Output of a DFT surrogate (not simulated directly):

We ran ML-PBEsol + SOC on BaYMgZn3Si2 in R-3m and found that its electron-phonon resistivity at 300 K is 37.1 μΩ cm. When amorphous Al0.63Ca0.37O0.35N0.65 is calculated with ML-r²SCAN (remark: a learned potential made the glass), the static relative permittivity is 12.0. When Ag alloyed with Mn (T = 700 K) is calculated with ML-r²SCAN, the ΔG_seg (bulk → GB) is -0.01 eV. When the AlTiTaN4(010) surface in Cmc21 is calculated with ML-r²SCAN, the E_surf is 1.43 J m-2. When CsLiMgH4 in P21/m is calculated with ML-HSE, the predicted energy band gap is 4.55 eV. When ZrO(SO4) in C2/c is calculated with ML-r²SCAN, the ε∞ is 3.11. We ran ML-r²SCAN on SnPt2Co9 in R-3m and found that its plasma energy is 4.78 eV. When the TaSc/a-Al2O3 interface is calculated with ML-r²SCAN (remark: a learned potential made the glass; this method failed a lab check), the effective work function is 3.48 eV.